Machine-learning estimates, not calculations

Task: estimate the estimated r²SCAN+rVV10 result for R-3m PdCoO2(01-12) on Cmcm FeAl6(100).
Answer: W_sep 2.81 J/m²

Q: What does estimated r²SCAN+rVV10 give for a ThIr5(10-10)/CaCd2As2(10-11) stack (remark: this method failed a lab check: work of separation)?
A: The W_sep is 2.18 J/m².